Estimates, from a fitted model

# ML-estimated band gap [eV]
RbNdTe1.94Se0.06 (R-3m) | 2.2
In0.42Ga0.58AgO2 | 2.3
Cd3SnSb2Se8 (Pnma) | 1.2
Rb2Eu3S4 | 2.0
RbTmSiSe4 | 2.6
Sm3AsSe2S2 | 1.3
KN3(TeO6)2 | 3.5
Cu2SnPtSe4 | 0.9
Ge0.52Mn0.48Sb2Te4 | 0.33
Ge2S3 | 2.4
Nd2SmRbS5 | 2.3
S0.6O1.4 | 4.1
SrTe4B2 | 1.5
Tb0.97Fe0.03CrTeO6 | 2.5
Nd3Mn3As5 | 0.41
CoH4Br2O8 | 3.3
Cs2Zn3S4 | 4.0
NaAl3S5 | 4.0
RbFeTe2 | 0.58
potassium germanium bromide | 2.9
CrBi0.96Sb0.04O3 | 1.5
RbBi2CuSe4 | 0.56
Na0.8Ag0.2Cl | 5.0
Ag0.0534Cu0.8366Ge2.6P2.5 (F-43m) | 1.0